# Output of a DFT surrogate

Tl2Tc6HfCl18 [R-3]; ML-r2SCAN+U; hole mass: 10.9 m_e